cubic Ag4Mo15 (I-43d), (321) slab
functional: ML-DFT-r2SCAN
NH3 adsorption energy (r2SCAN): -1.1 eV

tetragonal ScMg3N3 (P4/mmm)
functional: ML-DFT-r2SCAN
static k value: 27